Surrogate-model predictions

{"formula": "4H-SiC", "sg": "P63mc", "case": "Be on Si's site next to interstitial N", "xc": "estimated HSE", "binding energy Eb (Be_Si′ + N_i^{×} -> (Be_Si-N_i)′, energy released on pairing) [eV]": 2.4}
{"formula": "HfO2", "sg": "Pca21, No. 29", "case": "(Zr_Hf–I_O) defect complex", "xc": "surrogate HSE", "remark": "shallow levels aren't counted", "Ec − ε(+/-) [eV]": 1.06}
{"formula": "ordered Hf0.5Zr0.5O2", "sg": "Pc, No. 7", "case": "(La_Hf–C_Hf) defect complex, ordered alloy", "xc": "ML-HSE", "binding energy Eb (Fermi level at the host's own trapped hole's level, energy released on pairing) [eV]": 0.86}
{"formula": "alpha-quartz SiO2", "sg": "P3221, No. 154", "case": "complex formed by vanadium at an interstitial site and a S substitutional on O", "xc": "ML-HSE", "binding energy Eb (neutral defects, energy released on pairing) [eV]": 0.52}
{"formula": "monoclinic ZrO2", "case": "(Y_Zr–Ba_Zr) defect complex", "xc": "surrogate HSE", "binding energy Eb (Ba_Zr′′ + Y_Zr′ -> (Ba_Zr-Y_Zr)′′′, energy released on pairing) [eV]": -0.25}
{"formula": "β-Ga2O3", "sg": "C2/m", "case": "Mo on Ga's site next to interstitial F", "xc": "surrogate HSE", "binding energy Eb (Mo_Ga^{×} + F_i′ -> (Mo_Ga-F_i)′, energy released on pairing) [eV]": 0.28}
{"formula": "wurtzite GaN", "sg": "P63mc, No. 186", "case": "complex formed by vanadium at an interstitial site and an Y substitutional on Ga", "xc": "estimated HSE", "binding energy Eb (Y_Ga^{×} + vanadium_i^{•} -> (Y_Ga-vanadium_i)^{•}, energy released on pairing) [eV]": 0.33}
{"formula": "cubic diamond (C)", "case": "(As_C–Ag_C) defect complex", "xc": "surrogate HSE", "binding energy Eb (Ag_C′ + As_C^{•} -> (Ag_C-As_C)^{×}, energy released on pairing) [eV]": 2.93}
{"formula": "rutile GeO2", "case": "(H_i–B_Ge) defect complex", "xc": "estimated HSE", "remark": "shallow levels aren't counted", "ε(+/0) − Ev [eV]": 0.13}
{"formula": "fluorite CaF2", "case": "(C_i–Si_Ca) defect complex", "xc": "ML-HSE", "binding energy Eb (neutral defects, energy released on pairing) [eV]": 3.13}
{"formula": "diamond-cubic Ge", "sg": "Fd-3m", "case": "Te on Ge's site next to interstitial N", "xc": "ML-HSE", "binding energy Eb (neutral defects, energy released on pairing) [eV]": 1.29}
{"formula": "theta-Al2O3", "case": "(Fe_Al–B_Al) defect complex", "xc": "ML-predicted HSE", "binding energy Eb (B_Al^{×} + Fe_Al′′ -> (B_Al-Fe_Al)′′, energy released on pairing) [eV]": 0.39}